About these data: all values are estimated by a machine-learned model of the named method and are neither calculated nor measured. Some random noise has been added.

Method: estimated HSE06; property: pairing energy (energy released on pairing) for neutral pair from neutral constituents; structure: S on O's site next to Si on Ti's site in anatase TiO2 (I41/amd); value: about 0.7 eV.
[estimated r2SCAN] The best-site segregation energy (interface minus semiconductor interior) for PdSn₃ on Si(100) with Al substituting for Si at the interface (remark: an idealized interface) is about -1.13 eV.
Within estimated r2SCAN, the bulk-to-interface transfer energy (dopant energy at the best interface site minus that in the semiconductor) for the Ga/Si(110) interface with C at a site normally held by Si (remark: an idealized interface) comes to about -0.56 eV.
The short answer is that the estimated HSE06 binding energy (positive if they attract) (between neutral defects) for the Ga_Ge–S_Si pair in zincblende SiGe (an ordered alloy) is about 2.2 eV.
For a Sr substitutional next to an interstitial Ti atom (Sr_Ge–Ti_i) in diamond-cubic germanium (Fd-3m), we find the estimated HSE06 binding energy (positive if they attract) (between neutral defects) to be 2.5 eV.
Property: relaxed separation work (lower of the values for leaving the impurity on the film or on the substrate); system: an overlayer of Au(001) on Hf-terminated SrHfO₃(101) with H at a dose of 7.5e14 cm^-2 at the buried interface (remark: not checked against measurements); estimated r2SCAN value: 0.4 J m⁻².
The entry for a V_C-Li_Si pair in zincblende carborundum records the estimated HSE06 complex binding energy (positive = bound) for neutral defects as 4.14 eV.
With exchange and correlation described by estimated HSE06, the E_b for neutral pair from neutral constituents (isolated defects minus complex) for In on Ge's site next to interstitial Al in diamond-cubic Ge (Fd-3m) is about 1.6 eV.
The value we adopt for the estimated HSE06 E_bind (> 0 is attractive) for neutral defects of Au_Ca-P_Ca in calcium difluoride (Fm-3m) is 6.0 eV.
What does estimated r2SCAN give for the relaxed work of adhesion of the Sn(100)/AlF₃(011̄2) interface after the addition of Mn at 7.3 atoms per nm² (remark: not checked against measurements)? 0.2 J m⁻².
Density functional theory with estimated r2SCAN puts the segregation energy (minimum dopant energy over interface sites minus its energy within the semiconductor) for an extra Cl atom between lattice sites at the interface between ScNiSi and Si(100) (remark: an idealized interface) at -4.3 eV.
In estimated HSE06, the binding energy (> 0 is attractive) for neutral pair from neutral constituents associated with a complex of a Ga vacancy and vanadium replacing In in CuAu-type InGaAs2 (compositionally ordered alloy) is 1.4 eV.
Estimated HSE06 predicts the complex binding energy (neutral pair from neutral constituents, isolated defects minus complex) for Br replacing Ge complexed with B replacing Ge in zinc-blende Si$_{0.5}$Ge$_{0.5}$ (ordered alloy phase) to be 1.45 eV.
Checked the estimated r2SCAN best-site segregation energy (interface minus semiconductor interior) for the ScGa₂ (relaxed from COD 1523235)/Si(100) interface with Cr at an interstitial site (remark: an idealized interface) and got -2.2 eV.
